| Compound | Symmetry | Theory | Reflectance at 550 nm [%] |
|---|---|---|---|
| Pt2CdSb | Pmmn | ML-r²SCAN+rVV10 | 55.7 |
| Zr2BIn | P4/mmm | ML-DFT (r2SCAN) | 48.0 |
| In2Ag3Rh4Au6 | Cmm2 | ML-DFT (r2SCAN) | 58.2 |
| ScHfP2 | I41/amd | ML-DFT (r2SCAN) | 34.1 |
| Y3Ga15FeAg5Ir4 | P1 | ML-DFT (r2SCAN) | 53.7 |
| Pd5Mg2Ni2Cu | P4/mbm | ML-DFT (r2SCAN) | 61.1 |
| Sr2YMnP4 | P2/m | ML-DFT (r2SCAN) | 33.1 |
| ZnZr6Rh5 | Immm | ML-DFT (r2SCAN) | 46.9 |